Estimated by a model fitted to DFT

crystal	symmetry	system	method	remark	(2+/0) defect level above the top of the valence band [eV]
monoclinic HfO2	P21/c	Ca on Hf's site next to Se on O's site	surrogate hybrid DFT (HSE06)	shallow levels aren't counted	1.81